Provenance: each value below was estimated by a machine-learned model emulating the named method, and none was calculated or measured. Some random noise has been added.

Density functional theory with ML-predicted r2SCAN puts the bulk-to-interface segregation energy for an interface between Lu and Si(111) containing an extra Al atom between lattice sites (remark: an idealized interface) at -2.63 eV.
For Ge on the Si sublattice at the interface that Si(110) forms with Au (remark: an idealized interface), we find the ML-predicted r2SCAN best-site segregation energy (interface minus semiconductor interior) to be about 0.18 eV.
Within ML-predicted r2SCAN, the interface segregation energy for Se at a site normally held by Ge at the interface of Ge(110) with an overlayer of Nb2AlC (MAX phase) (remark: an idealized interface) comes to -2.9 eV.
What does ML-predicted r2SCAN give for the interface segregation energy (referenced to the dopant inside the semiconductor, negative if the best interface site attracts it) of the Te-on-Si substitution sitting between the Ca film and the Si(001) surface (remark: an idealized interface)? -4.68 eV.
If you need the segregation energy per dopant atom for the Mn interstitial at the plane of contact between TiIr and Si(001) (remark: an idealized interface), ML-predicted r2SCAN gives -2.3 eV.
Based on ML-predicted r2SCAN, the interfacial segregation energy (energy at the preferred interface site, taking the semiconductor interior as zero) for Ga on a host lattice site at the interface that Si(111) forms with WGe2 (remark: an idealized interface) is estimated at -0.9 eV.
The entry for an extra Zr atom between lattice sites at the Si(001) face beneath a layer of CuTe (relaxed from COD 1526237) (remark: an idealized interface) records the ML-predicted r2SCAN segregation energy (minimum dopant energy over interface sites minus its energy within the semiconductor) as -3.3 eV.
ML-predicted r2SCAN | substitutional C on the Si site at the buried interface of ScIr-covered SiGe(110) (remark: an idealized interface) | interfacial dopant segregation energy | -0.9 eV
The short answer is that the ML-predicted r2SCAN segregation energy (final minus initial energy as the dopant leaves the semiconductor interior for the best interface site) for As substituting for Si at the interface of Hf5Sn3 (relaxed from COD 1523285) on SiGe(001) (remark: an idealized interface) is about -1.7 eV.
Q: What is the ML-predicted r2SCAN energy of segregation (dopant at the optimal interface site minus dopant in the semiconductor) for one Mo atom in an interstitial position at the Si(001) face beneath a layer of CaGe (remark: an idealized interface)? A: about -0.7 eV.
Applied to substitutional P on the Si site in the interfacial region of TaSn2/Si(001) (remark: an idealized interface), ML-predicted r2SCAN gives the segregation energy per atom (most stable interface position minus a position inside the semiconductor) as -1.2 eV.
